Estimates, from a fitted model

Columns: ML-estimated bandgap [electron volts]; ML-estimated Debye temperature [K]; ML-estimated highest phonon frequency [cm⁻¹]
TlCr4.6Ba0.4S8 | 1.04 310 406
In0.1Ga0.9As | 1.26 330 270
Br5CLa3 | 1.01 180 428
Cu0.15Ag0.85BiTe0.2Se1.6S0.2 | 0.48 170 236
Ca2AgPSe | 1.46 290 291
Cs2NaAlCl6 | 7.09 200 380
K6Ta1.74Nb2.26S22 | 1.94 210 513
K0.97Rb0.03I | 6.00 130 107
Cd0.2Ga0.8Sb0.84Te0.16 | 0.72 240 233
Cd3As1.99Hg0.01 | 0.18 190 217
orthorhombic Mn0.8Ca0.2O2 (space group Pnma) | 1.47 500 773
Ga0.6In0.4Ta4Se8 | 0.13 210 313
RbZnAs3O9 | 4.48 340 993
rhombohedral Ge0.94O0.0198S0.0002Sb0.05Te (space group R3m) | 0.67 210 195
DyCrS3 | 1.19 360 371
orthorhombic As1.9V0.1O5 (space group P212121) | 3.40 470 1046